Estimated by a model fitted to DFT

- 4H-SiC, N on Si's site next to S on C's site: estimated HSE06 charge-conserving binding energy for N_Si(+1) + S_C(+2) → N_Si–S_C(+3) -0.47 eV
- silicon, complex of Ag at a Si site and an extra, interstitial Be atom: surrogate HSE06 (remark: shallow levels aren't counted) energy of the 0/-1 transition above the valence band top 0.88 eV
- m-HfO2, O at an interstitial site adjacent to the Co interstitial: ML-predicted HSE06 binding energy, neutral complex from neutral partners 3.4 eV
- β-Ga2O3, nearest-neighbour configuration of substitutional B on the Ga site and Cl on the O sublattice: ML-estimated HSE06 binding energy of the complex formed via B_Ga(+1) + Cl_O(+1) → B_Ga–Cl_O(+2) 0.39 eV
- SiGe, ordered as zinc blende (the real alloy is random), P on Si's site next to interstitial K: ML-predicted HSE06 binding energy (positive if they attract) (P_Si(+1) + K_i(+1) → P_Si–K_i(+2)) -0.34 eV
- zinc-blende GaAs, S_As-C_i complex: ML-estimated HSE06 neutral binding energy 1.13 eV
- bulk 2H-MoS2, Ag-on-Mo substitution next to Re substituting for Mo: ML-estimated HSE06 (remark: shallow levels aren't counted) energy of the -1/-2 transition above the valence band top 1.04 eV
- rutile TiO2, Mg on Ti's site next to Sn on Ti's site: ML-HSE06 binding energy (positive if they attract) (Mg_Ti(-2) + Sn_Ti(0) → Mg_Ti–Sn_Ti(-2)) -0.06 eV